Estimated by a model fitted to DFT

estimated hybrid DFT (HSE06) gives the Cᵢ-Be_Hf complex in monoclinic hafnia (remark: shallow levels aren't counted) a (2-/4-) level relative to the valence band maximum of 4.54 eV.